Surrogate-model predictions

surrogate r²SCAN+rVV10 run on bct indium(001)/cubic gallium nitride (111)A interface (remark: this method failed a lab check: work of separation) finished: work of separation W_sep = 2.18 J/m^2
surrogate r²SCAN+rVV10 run on cubic ruthenium aluminide (100)/tetragonal CoGa₃(001) interface finished: work of separation W_sep = 5.15 J/m^2
surrogate r²SCAN+rVV10 run on cubic scandium monosulfide (100)/orthorhombic MgTe₂O₅(001) interface (remark: this method failed a lab check: work of separation) finished: work of separation W_sep = 0.46 J/m^2
surrogate r²SCAN+rVV10 run on trigonal gallium arsenate (0001)/trigonal MgAl₂C₂(0001) interface finished: work of separation W_sep = 1.74 J/m^2
surrogate r²SCAN+rVV10 run on orthorhombic platinum silicide (100)/rhombohedral bismuth selenide (0001) interface (remark: this method failed a lab check: work of separation) finished: work of separation W_sep = 0.55 J/m^2
surrogate r²SCAN+rVV10 run on Pm-3m PdCu3(100) on Cmcm VB(010) finished: work of separation W_sep = 4.05 J/m^2
surrogate r²SCAN+rVV10 run on P42/mnm GeO2(110) on Fddd InOF(101) finished: work of separation W_sep = 1.34 J/m^2
surrogate r²SCAN+rVV10 run on cubic YZn(111)/hexagonal tungsten diselenide (0001) interface (remark: this method failed a lab check: work of separation) finished: work of separation W_sep = 1.05 J/m^2
surrogate r²SCAN+rVV10 run on cubic TmMg(100)/cubic iron disulfide (100) interface (remark: this method failed a lab check: work of separation) finished: work of separation W_sep = 4.06 J/m^2
surrogate r²SCAN+rVV10 run on tetragonal diiron boride (101)/hexagonal dihafnium sulfide (101̄2) interface finished: work of separation W_sep = 3.82 J/m^2
surrogate r²SCAN+rVV10 run on tetragonal VNi₃(101)/orthorhombic hafnium monosilicide (110) interface finished: work of separation W_sep = 4.46 J/m^2
surrogate r²SCAN+rVV10 run on scheelite-type barium tungstate (101) with an aluminum(111) overlayer (remark: this method failed a lab check: a work of adhesion's change between two substrates) finished: work of separation W_sep = 0.58 J/m^2
surrogate r²SCAN+rVV10 run on face-centered cubic thorium(111)/cubic sodium sulfide (110) interface (remark: this method failed a lab check: work of separation) finished: work of separation W_sep = 0.79 J/m^2
surrogate r²SCAN+rVV10 run on tetragonal dimolybdenum boride (211)/tetragonal iron platinum (001) interface finished: work of separation W_sep = 5.48 J/m^2
surrogate r²SCAN+rVV10 run on tetragonal dititanium nitride (210)/orthorhombic platinum digermanide (110) interface finished: work of separation W_sep = 2.96 J/m^2
surrogate r²SCAN+rVV10 run on cubic MgPd(100)/tetragonal yttrium phosphate (110) interface (remark: this method failed a lab check: work of separation) finished: work of separation W_sep = 0.99 J/m^2
surrogate r²SCAN+rVV10 run on tetragonal MnPd(101)/matlockite-type neodymium oxychloride (001) interface (remark: this method failed a lab check: work of separation) finished: work of separation W_sep = 0.6 J/m^2
surrogate r²SCAN+rVV10 run on cubic praseodymium hexaboride (111)/hexagonal Ti₂AlC(0001) interface finished: work of separation W_sep = 3.87 J/m^2
surrogate r²SCAN+rVV10 run on Hf(0001) on NiSi(011) (MnP structure) (remark: this method has passed no lab check, and failed one on pairs that react) finished: work of separation W_sep = 4.25 J/m^2
surrogate r²SCAN+rVV10 run on Cu3Au-type NbIr₃(111)/trigonal aluminum phosphate (0001) interface (remark: this method failed a lab check: work of separation) finished: work of separation W_sep = 1.96 J/m^2
surrogate r²SCAN+rVV10 run on tetragonal tin(101)/hexagonal niobium diboride (101̄1) interface finished: work of separation W_sep = 1.68 J/m^2
surrogate r²SCAN+rVV10 run on scheelite-type calcium tungstate (112) with a lead(111) overlayer (remark: this method failed a lab check: a work of adhesion's change between two substrates) finished: work of separation W_sep = 0.4 J/m^2
surrogate r²SCAN+rVV10 run on orthorhombic disilicon dinitride oxide (100)/tetragonal krypton difluoride (101) interface finished: work of separation W_sep = 2.76 J/m^2
surrogate r²SCAN+rVV10 run on antifluorite sodium telluride (111)/trigonal selenium(101̄0) interface finished: work of separation W_sep = 0.35 J/m^2
surrogate r²SCAN+rVV10 run on rutile-type tin dioxide (101) with an aluminum(001) overlayer (remark: this method failed a lab check: a work of adhesion's change between two substrates) finished: work of separation W_sep = 2.75 J/m^2
surrogate r²SCAN+rVV10 run on trigonal Ni₂In₃(011̄1)/cubic erbium antimonide (100) interface finished: work of separation W_sep = 1.26 J/m^2
surrogate r²SCAN+rVV10 run on orthorhombic Pd₃S(111)/face-centered cubic aluminum(111) interface finished: work of separation W_sep = 3.73 J/m^2
surrogate r²SCAN+rVV10 run on hexagonal BaAg₅(101̄0)/cubic cesium fluoride (100) interface (remark: this method failed a lab check: work of separation) finished: work of separation W_sep = 0.41 J/m^2
surrogate r²SCAN+rVV10 run on hexagonal tungsten diselenide (0001)/tetragonal K₂HgO₂(001) interface finished: work of separation W_sep = 0.26 J/m^2
surrogate r²SCAN+rVV10 run on P63/mmc Co(10-11) on P42/mnm CrO2(101) finished: work of separation W_sep = 2.44 J/m^2
surrogate r²SCAN+rVV10 run on B32 LiGa(111)/cubic silicon(110) interface (remark: this method failed a lab check: work of separation) finished: work of separation W_sep = 1.75 J/m^2
surrogate r²SCAN+rVV10 run on P63/mmc AgCoO2(10-10) on F-43m CdS(110) finished: work of separation W_sep = 0.85 J/m^2